1. trigonal ZrCo4C4 in P-3m1, #164, v_Co^0, Co-rich conditions: ML-r2SCAN meta-GGA formation enthalpy 1.34 eV
2. hexagonal Pa(SO4)3 in P6_3/m, #176, v_O^0, O-rich conditions: ML-r2SCAN meta-GGA formation enthalpy 1.08 eV
3. cubic Sc4Ir6O19 in I23, #197, v_O^0, O-rich conditions: ML-r2SCAN meta-GGA formation enthalpy 2.41 eV
4. orthorhombic Sc2DyP in Cmcm, #63, v_Dy^0, Dy-rich conditions: ML-r2SCAN meta-GGA formation enthalpy 2.64 eV